According to ML-HSE, zirconium on the thulium site (Zr_Tm) in BaTmCuS3 (P21/m, monoclinic) (remark: further charges may be stable; 4f levels left out) has a charge-state transition level (+/0) referenced to the VBM of 1.49 eV.
At the ML-HSE level, an oxygen self-interstitial (O_i) in RbKTeO4 (Ama2, orthorhombic) (remark: further charges may be stable) shows a charge-state transition level (+/0) referenced to the VBM of 1.50 eV.
At the ML-r²SCAN with HSE06 band edges level, a magnesium self-interstitial (Mg_i) in Na2MgH4 (I4/mmm, tetragonal) (remark: further charges may be stable) shows a charge-state transition level (+/0) referenced to the VBM of 3.41 eV.
According to ML-HSE, C on B's site in MgB50C2 (P-42m) (remark: further charges may be stable) has a charge-state transition level (+/0) referenced to the VBM of 2.40 eV.
At the ML-HSE level, tin on the indium site (Sn_In) in InN (indium nitride) (P63mc, hexagonal) (remark: further charges may be stable) shows a charge-state transition level (+/0) referenced to the VBM of 0.62 eV.
At the ML-r²SCAN with HSE06 band edges level, a lithium interstitial (Li_i) in Na2Mg3F8 (R-3m, rhombohedral) (remark: further charges may be stable) shows a charge-state transition level (+/0) referenced to the VBM of 8.26 eV.
At the ML-HSE level, Br on As's site in HgMgAsBr (P4/nmm) (remark: further charges may be stable) shows a charge-state transition level (+/0) referenced to the VBM of 1.09 eV.
At the ML-r²SCAN with HSE06 band edges level, an oxygen self-interstitial (O_i) in RbZn2(HPO4)(PO4) (P-1, triclinic) (remark: further charges may be stable) shows a charge-state transition level (+/0) referenced to the VBM of 1.22 eV.
At the ML-r²SCAN with HSE06 band edges level, H on O's site in Ga4SiO8 (C2/m) (remark: further charges may be stable) shows a charge-state transition level (+/0) referenced to the VBM of 3.90 eV.
At the ML-r²SCAN with HSE06 band edges level, F on O's site in MgZn7O8 (Cm) (remark: further charges may be stable) shows a charge-state transition level (+/0) referenced to the VBM of 2.79 eV.
According to ML-DD-RSH-CAM, a nitrogen vacancy defect (Vac_N) in Ca2BN2F (Pnma, orthorhombic) (remark: further charges may be stable) has a charge-state transition level (+/0) referenced to the VBM of 4.31 eV.
According to ML-r²SCAN+rVV10 with HSE06 band edges, bromine on the selenium site (Br_Se) in BaTeSe2 (Pm, monoclinic) (remark: further charges may be stable) has a charge-state transition level (+/0) referenced to the VBM of 0.99 eV.
At the ML-HSE level, a barium vacancy defect (Vac_Ba) in BaCu2Se2 (I4/mmm, tetragonal) (remark: further charges may be stable) shows a charge-state transition level (+/0) referenced to the VBM of 0.01 eV.
According to ML-HSE, barium on the gold site (Ba_Au) in Y3Au3Sb4 (I-43d, cubic) (remark: further charges may be stable) has a charge-state transition level (+/0) referenced to the VBM of 0.94 eV.
At the ML-HSE level, chlorine on the oxygen site (Cl_O) in ordered Mg0.25Zn0.75O (Pmn21, orthorhombic) (remark: further charges may be stable) shows a charge-state transition level (+/0) referenced to the VBM of 3.19 eV.
According to ML-r²SCAN with HSE06 band edges, cobalt on the germanium site (Co_Ge) in PbGe2O6 (C2/m, monoclinic) (remark: further charges may be stable) has a charge-state transition level (+/0) referenced to the VBM of 0.77 eV.